Crystal; Symmetry; Case; Theory; Remark; Result
Ba2InOsO6; Fm-3m; neutral O vacancy, O-rich; ML-r2SCAN; -; formation energy E_f 4.37 eV
Ni(111) on TiO2-ended BaTiO3(001) (cubic perovskite structure); -; -; ML-r²SCAN+rVV10; this method failed a lab check; work of separation W_sep 1.78 J/m2
CuInTe₂; P4̄m2; (112) slab; ML-r2SCAN; -; surface energy per unit area 0.35 J/m2
BaSi₂O₂P₂; Cmc2₁; -; ML-r2SCAN; -; hole effective mass 0.92 mₑ
C2/m Ni3Sn4(100) on I-4 Cu2ZnSnSe4(100); -; -; ML-r²SCAN+rVV10; this method failed a lab check; work of separation W_sep 1.67 J/m2
a-Si₀.₉₆Hf₀.₀₄O₁.₇₉₇N₀.₁₃₅; -; -; ML-r²SCAN+rVV10; a learned potential made the glass; density ρ 2.51 g/cc
NaGa₂Hf₂N₅; P2₁; -; ML-r2SCAN; -; r2SCAN high-frequency relative permittivity 5.71
Lu₃Ni₇B₂; R3̄m; -; ML-r2SCAN; -; resistivity ρ at 300 K 28.0 micro-ohm cm